# A fitted model's guesses for materials that may not exist

tetragonal EuNiOSe (P4/nmm, #129) by ML-r²SCAN => Drude plasma energy ħΩ_p 1.41 eV
tetragonal Ca2F3PSn (P4/mbm, #127) by ML-r²SCAN => Drude plasma energy ħΩ_p 2.42 eV
trigonal AlCuNi (P3m1, #156) by ML-r²SCAN => Drude plasma energy ħΩ_p 6.88 eV
monoclinic AuLa6S5 (C2/m, #12) by ML-r2SCAN+rVV10 => Drude plasma energy ħΩ_p 2.28 eV